All values below are estimates from a machine-learned model of what the named method would give, not calculations or measurements. Some random noise has been added.

In this work, the relaxed interfacial work of separation for NiAl (110) on Ni2Si (210) with P at an areal density of 2.4 nm^-2 trapped beneath the film (remark: this method has passed no lab check, and failed one on pairs that react) at the surrogate r2SCAN+rVV10 level is 2.6 J/m².
This section concerns a Li–H defect pair (Li_i–H_i) in GaN, whose E_b (> 0 is attractive) for neutral pair from neutral constituents in surrogate HSE06 is 1.32 eV.
With surrogate HSE06, the E_b for neutral pair from neutral constituents (energy cost of separating the pair) for the Fe_Mo–Zr_i complex in 2H-MoS2 (P63/mmc) is about 1.9 eV.
In the surrogate HSE06 description of an interstitial Ti atom bound to a vacant site bordered by four In in substitutional positions in Si, the neutral-interstitial binding energy is 0.9 eV.
Note on a layer of Ni (111) on a substrate of Ti-ended Ti3AlC2 (0001) with 6.2e14 N atoms per square centimetre sandwiched between them (remark: this method has passed no lab check, and failed one on pairs that react): impurity-modified work of separation with surrogate r2SCAN+rVV10 is 3.6 J/m².
Surrogate HSE06 E_bind for neutral defects (energy released on pairing) for a S substitutional paired with Au in an interstitial position (S_{C}–Au_{i}) in C (No. 227): 1.2 eV.
For B at a substitutional site complexed with Ga at a substitutional site (B_Si–Ga_Si) in Si, the binding energy of the complex (neutral defects, positive if bound) expected from surrogate HSE06 is 0.21 eV.
In surrogate r²SCAN, the interfacial work of separation associated with the Au (111)/Ni2Si (210) interface with 5.6e14 atoms/cm² of N (remark: not checked against measurements) is 1.16 J/m².
This section concerns an interface between GdSi2 and Si (110) containing the Al_Si substitutional defect (remark: an idealized interface), whose dopant segregation energy (best interface site relative to the semiconductor interior, negative if the interface is preferred) in surrogate r²SCAN is -1.1 eV.
Result for the complex formed when one Pt atom in an interstitial position joins a cluster of four C substituted next to a vacancy in α-Ge, surrogate HSE06 level, capture energy (drop in energy on adding one neutral interstitial to the neutral cluster): 2.02 eV.
For reference, the surrogate HSE06 binding energy Eb for neutral pair from neutral constituents (positive if bound) for Sn_Ge-B_i in zincblende Si0.5Ge0.5 (an ordered alloy) is 0.4 eV.
